{"formula": "Cu3Er3Sb4", "sg": "I-43d", "case": "(2 1 1) surface", "xc": "ML-r2SCAN+rVV10", "remark": "4f levels left out", "ionization potential (IP) [eV]": 4.4}